Estimated by a model fitted to DFT

When 3C-Ag(100) on top of cubic TmMg(100) is calculated with ML-r²SCAN+rVV10, the work of separation per unit area is 2.36 J m-2.